Within ML-HSE06 hybrid DFT, amorphous Al52Si32Mg9Ti7 oxide (remark: a learned potential made the glass) is found to have a predicted band gap E_g including band-tail states of 4.60 eV. Within ML-r2SCAN meta-GGA, amorphous Nb54Sb46 oxide (remark: a learned potential made the glass) is found to have a predicted band gap E_g including band-tail states of 2.88 eV. melt-quenched amorphous Ge₉Si₁₂As₁₆Te₁₈Se₄₅ was studied in ML-r2SCAN+D3 (remark: a learned potential made the glass), where its predicted E_gap (excl. tail states) equals 1.55 eV. Within ML-r2SCAN meta-GGA, amorphous Si41Al27Sr22Y10 oxide (remark: a learned potential made the glass) is found to have a predicted band gap E_g including band-tail states of 4.42 eV. Within ML-r2SCAN meta-GGA, melt-quenched amorphous 91.3SiO₂·6.5Y₂O₃·2.2La₂O₃ (remark: a learned potential made the glass) is found to have a predicted band gap E_g including band-tail states of 4.76 eV. Within ML-HSE06 hybrid DFT, melt-quenched amorphous 96.4SiO₂·3.6La₂O₃ (remark: a learned potential made the glass) is found to have a predicted band gap E_g including band-tail states of 6.16 eV. Within ML-r2SCAN+D3, melt-quenched amorphous Si₂₉Se₇₁ (remark: a learned potential made the glass) is found to have a predicted E_gap (excl. tail states) of 2.30 eV. Within ML-HSE06 hybrid DFT, amorphous Si52Ga7S41 (remark: a learned potential made the glass) is found to have a predicted E_gap (excl. tail states) of 2.32 eV.